Surrogate-model predictions

We ran ML-predicted r2SCAN+rVV10 on P21/m ZrSe3(101) on Pbcm CaNb2O4(100) and found that its interface separation energy is 1.4 J m⁻². We ran ML-predicted r2SCAN+rVV10 on cubic Rb$_2$Se (111)/orthorhombic PtF$_4$ (100) and found that its interface separation energy is 1.9 J m⁻². When Zr (0001) on a TiSi-terminated Ti$_5$Si$_3$ (10$\bar{1}$1) substrate is calculated with ML-predicted r2SCAN+rVV10 (remark: this method has passed no lab check, and failed one on pairs that react), the work of interfacial separation per unit area is 3.5 J m⁻². We ran ML-predicted r2SCAN+rVV10 on P-6m2 WC(10-10) on Fm-3m AgBr(110) (remark: this method failed a lab check: work of separation) and found that its interface separation energy is 1 J m⁻². We ran ML-predicted r2SCAN+rVV10 on P6/mmm LaCu2(0001) on Fm-3m Ag(100) and found that its interface separation energy is 2.2 J m⁻². When rhombohedral RbHoS$_2$ (11$\bar{2}$0)/orthorhombic PbCl$_2$ (001) is calculated with ML-predicted r2SCAN+rVV10, the interface separation energy is 0.5 J m⁻². When RuAl (110) on a MgF$_2$ (101) substrate is calculated with ML-predicted r2SCAN+rVV10 (remark: this method failed a lab check: a work of adhesion's change between two substrates), the work of interfacial separation per unit area is 0.6 J m⁻². When trigonal IrGe$_4$ (10$\bar{1}$1)/cubic LaTe (100) is calculated with ML-predicted r2SCAN+rVV10, the interface separation energy is 1.6 J m⁻².